ML estimates (not simulated directly):

Formula, Symmetry, System, Functional, Electron affinity [eV]
rhombohedral InRhO₃(01-12) surface, "R-3, rhombohedral", from the bulk band edges, ML-r2SCAN meta-GGA, 3.89